Output of a DFT surrogate for materials that may not exist:

Crystal; Theory; Remark; Schottky barrier Φn [eV]
monolayer MoSi2N4 on Sb(0001); ML-r2SCAN+rVV10 with HSE06 band edges; this method failed a lab check; 0.6
monolayer PtTe2 on ZrSiTe; ML-r2SCAN+rVV10 with HSE06 band edges; this method failed a lab check; 0.9